Predictions of a model fitted to DFT for real and hypothetical materials (not first-principles results).

Task: estimate the ML-r²SCAN on a learned potential's paths result for Sr vacancy hopping in SrPr₂O₄ (strontium praseodymium oxide) in Cmcm (ion charge: 2, path: the easiest).
Answer: migration barrier 1.18 eV

Task: estimate the ML-r²SCAN on a learned potential's paths result for Li vacancy hopping in Li₂Sr₂SeOF₂ in P4mm (ion charge: 1, path: the easiest).
Answer: migration barrier 0.43 eV

Q: What does ML-HSE06 on a learned potential's paths give for migration of the O interstitial in Ba₃Al₂O₆ (barium aluminum oxide) in I4/mmm (ion charge: -2, path: the easiest)?
A: The migration barrier is 0.93 eV.

Task: estimate the ML-r²SCAN on a learned potential's paths result for migration of the Ru interstitial in SrRu₂C₂ (strontium ruthenium carbide) in Fddd (path: the easiest).
Answer: migration barrier 0.89 eV

Q: What does ML-HSE06 on a learned potential's paths give for Ba vacancy hopping in RaBaGe₂P₄ in I-42d (ion charge: 2, path: the easiest)?
A: The migration barrier is 1.21 eV.

Task: estimate the ML-r²SCAN on a learned potential's paths result for migration of the F interstitial in Zn₃O₂H₂F₄ in Pnnm (ion charge: -1, path: the easiest).
Answer: migration barrier 0.17 eV

Task: estimate the ML-r²SCAN on a learned potential's paths result for Al migration by the vacancy mechanism in ZrGaAlSi in Pmmn (path: the easiest).
Answer: migration barrier 0.98 eV

Task: estimate the ML-r²SCAN on a learned potential's paths result for migration of the La interstitial in LaCo₄Zn₈ intermetallic in I4/mmm (path: the easiest).
Answer: migration barrier 0.79 eV

Q: What does ML-r²SCAN on a learned potential's paths give for Sr migration by the interstitial mechanism in SrO in Fm-3m (charge: 2, path: the easiest)?
A: The migration barrier is 0.58 eV.

Task: estimate the ML-r²SCAN on a learned potential's paths result for migration of the Sc interstitial in ScN (scandium nitride) in Fm-3m (ion charge: 3, path: the easiest).
Answer: migration barrier 1.45 eV

Q: What does ML-r²SCAN on a learned potential's paths give for B migration by the vacancy mechanism in B3NbO7 in C2221 (charge: 3, path: the easiest)?
A: The migration barrier is 1.92 eV.

Task: estimate the ML-HSE06 on a learned potential's paths result for Pr migration by the vacancy mechanism in SrPrCuSe3 in P-4 (charge: 1, path: the easiest).
Answer: migration barrier 1.77 eV

Q: What does ML-r²SCAN on a learned potential's paths give for Pb migration by the interstitial mechanism in As4Ru6Pb3 in Fddd (path: the easiest)?
A: The migration barrier is 0.49 eV.

Q: What does ML-r²SCAN on a learned potential's paths give for Ag migration by the interstitial mechanism in Ag2CdGeSe2S2 in C2 (charge: 1, path: the easiest)?
A: The migration barrier is 0.17 eV.

Q: What does ML-HSE06 on a learned potential's paths give for Mg vacancy hopping in MgGeTe₂ in Pm (ion charge: 2, path: the easiest)?
A: The migration barrier is 0.86 eV.

Task: estimate the ML-HSE06 on a learned potential's paths result for Cu migration by the vacancy mechanism in Li4CuTeO6 in C2 (charge: 2, path: the easiest).
Answer: migration barrier 1.19 eV

Q: What does ML-r²SCAN on a learned potential's paths give for migration of the O interstitial in Ra₂OS in I-42d (path: the easiest)?
A: The migration barrier is 0.71 eV.

Task: estimate the ML-r²SCAN on a learned potential's paths result for Cr migration by the interstitial mechanism in TiCrMn2 in P4/mmm (path: the easiest).
Answer: migration barrier 0.60 eV

Task: estimate the ML-r²SCAN on a learned potential's paths result for migration of the Se interstitial in CuMn₅Se₈ (copper manganese selenide) in F-43m (path: the easiest).
Answer: migration barrier 0.27 eV

Q: What does ML-r²SCAN on a learned potential's paths give for Mg vacancy hopping in Mg₂Si (magnesium silicide) in Fm-3m (path: the easiest)?
A: The migration barrier is 0.47 eV.

Task: estimate the ML-HSE06 on a learned potential's paths result for Ba vacancy hopping in BaC₄O₉ in P-6c2 (ion charge: 2, path: the easiest).
Answer: migration barrier 1.53 eV

Q: What does ML-r²SCAN+rVV10 on a learned potential's paths give for migration of the Se interstitial in ZnSe (zinc selenide) in F-43m (path: the easiest)?
A: The migration barrier is 0.21 eV.

Task: estimate the ML-r²SCAN on a learned potential's paths result for Mn vacancy hopping in MnPd₅ intermetallic in P6/mmm (path: the easiest).
Answer: migration barrier 1.26 eV